Machine-learning estimates, not calculations

N on O's site next to Ti on Si's site in ZrSiO4 (I41/amd) was studied in ML-estimated HSE06 (remark: shallow levels aren't counted), where its (−/2−) double acceptor level above the valence band equals 5.81 eV.